# Predictions of a model fitted to DFT for materials that may not exist (not calculations)

According to ML-DFT-HSE06, amorphous Ir60Al31Ti9 oxide (remark: a learned potential made the glass) has an estimated Eg including tail states of 3.70 eV.
At the ML-r2SCAN+D3 level, amorphous Se35Ge26Te23Si16 (remark: a learned potential made the glass) shows an estimated electronic band gap ignoring tail states of 1.44 eV.
According to ML-r2SCAN+D3, amorphous Te49S26Sb19Si6 (remark: a learned potential made the glass) has an estimated electronic band gap ignoring tail states of 1.13 eV.
According to ML-DFT-r2SCAN, amorphous SrO-Y2O3-SiO2-MgO (molar ratio 42.5:14.9:27.6:14.9) (remark: a learned potential made the glass) has an estimated Eg including tail states of 3.98 eV.
At the ML-DFT-HSE06 level, amorphous Se71S15Si14 (remark: a learned potential made the glass) shows an estimated electronic band gap ignoring tail states of 2.51 eV.
At the ML-r2SCAN+D3 level, amorphous Se54As34Ga6Al6 (remark: a learned potential made the glass) shows an estimated electronic band gap ignoring tail states of 1.66 eV.
According to ML-DFT-HSE06, amorphous Sb63Al22La15 oxide (remark: a learned potential made the glass) has an estimated Eg including tail states of 3.98 eV.
According to ML-DFT-HSE06, amorphous Si68Y18Al14 oxide (remark: a learned potential made the glass) has an estimated Eg including tail states of 5.88 eV.
At the ML-DFT-HSE06 level, amorphous Al2O3-SiO2-MgO-TiO2 (molar ratio 43.9:24.5:20.1:11.5) (remark: a learned potential made the glass) shows an estimated Eg including tail states of 4.61 eV.
At the ML-DFT-r2SCAN level, amorphous Si60Y27Mg13 oxide (remark: a learned potential made the glass) shows an estimated Eg including tail states of 4.64 eV.
According to ML-DFT-r2SCAN, amorphous Si0.92Sc0.08O1.35N0.4 (remark: a learned potential made the glass) has an estimated Eg including tail states of 3.43 eV.
At the ML-DFT-r2SCAN level, amorphous MgO-Y2O3-SiO2-TiO2 (molar ratio 44.6:20.5:24.1:10.8) (remark: a learned potential made the glass) shows an estimated Eg including tail states of 3.56 eV.
At the ML-DFT-HSE06 level, amorphous Se37As31Te26S6 (remark: a learned potential made the glass) shows an estimated electronic band gap ignoring tail states of 1.78 eV.
According to ML-DFT-r2SCAN, amorphous Al0.41La0.27Si0.25Ti0.07O0.83N0.55 (remark: a learned potential made the glass) has an estimated Eg including tail states of 2.58 eV.
According to ML-DFT-r2SCAN, amorphous SiO2-Ta2O5-Sc2O3 (molar ratio 73.4:20.3:6.3) (remark: a learned potential made the glass) has an estimated Eg including tail states of 3.98 eV.
At the ML-r2SCAN+D3 level, amorphous S32Se28Sb27Si13 (remark: a learned potential made the glass) shows an estimated electronic band gap ignoring tail states of 1.90 eV.
According to ML-DFT-r2SCAN, amorphous Sb60Ti33Y7 oxide (remark: a learned potential made the glass) has an estimated Eg including tail states of 2.76 eV.
According to ML-DFT-HSE06, amorphous Al2O3-SiO2-MgO (molar ratio 51.5:31.8:16.7) (remark: a learned potential made the glass) has an estimated Eg including tail states of 5.29 eV.
At the ML-r2SCAN+D3 level, amorphous Ge19As12Si6S51Se12 (remark: a learned potential made the glass) shows an estimated electronic band gap ignoring tail states of 2.18 eV.
At the ML-r2SCAN+D3 level, amorphous S53Ga42Sb5 (remark: a learned potential made the glass) shows an estimated electronic band gap ignoring tail states of 2.14 eV.
At the ML-DFT-HSE06 level, amorphous Se46Ge45Si9 (remark: a learned potential made the glass) shows an estimated electronic band gap ignoring tail states of 1.79 eV.
According to ML-DFT-HSE06, amorphous Al2O3-SrO-Ta2O5 (molar ratio 34.3:57.1:8.6) (remark: a learned potential made the glass) has an estimated Eg including tail states of 5.02 eV.
According to ML-DFT-r2SCAN, amorphous Si62Mg22Ti16 oxynitride with 31% N (remark: a learned potential made the glass) has an estimated Eg including tail states of 2.13 eV.
According to ML-r2SCAN+D3, amorphous S72As20Si8 (remark: a learned potential made the glass) has an estimated electronic band gap ignoring tail states of 2.34 eV.
According to ML-r2SCAN+D3, amorphous Se64As16Sb10Si10 (remark: a learned potential made the glass) has an estimated electronic band gap ignoring tail states of 1.80 eV.
According to ML-DFT-HSE06, amorphous Te46As34Al20 (remark: a learned potential made the glass) has an estimated electronic band gap ignoring tail states of 1.63 eV.
According to ML-DFT-HSE06, amorphous Te29Se27S26Ga18 (remark: a learned potential made the glass) has an estimated electronic band gap ignoring tail states of 1.51 eV.
At the ML-DFT-r2SCAN level, amorphous Ti64Si36 oxynitride with 23% N (remark: a learned potential made the glass) shows an estimated Eg including tail states of 2.07 eV.
At the ML-r2SCAN+D3 level, amorphous Se74Si26 (remark: a learned potential made the glass) shows an estimated electronic band gap ignoring tail states of 2.16 eV.
At the ML-DFT-r2SCAN level, amorphous Si0.66Al0.28Sc0.06O1.11N0.48 (remark: a learned potential made the glass) shows an estimated Eg including tail states of 3.24 eV.
According to ML-r2SCAN+D3, amorphous Ge18As15Se67 (remark: a learned potential made the glass) has an estimated electronic band gap ignoring tail states of 1.80 eV.
According to ML-DFT-r2SCAN, amorphous Mg83Si17 oxynitride with 11% N (remark: a learned potential made the glass) has an estimated Eg including tail states of 2.93 eV.